Values estimated by a neural network for real and hypothetical materials

ML-DFT (r2SCAN) predicts that Ta3Ca on amorphous ZrO2 (remark: a learned potential made the glass) has an unrelaxed work of adhesion of 2.96 J m-2. ML-DFT (r2SCAN) predicts that crystalline Al3Hf on amorphous ZrO2 (remark: a learned potential made the glass) has an unrelaxed work of adhesion of 2.47 J m-2.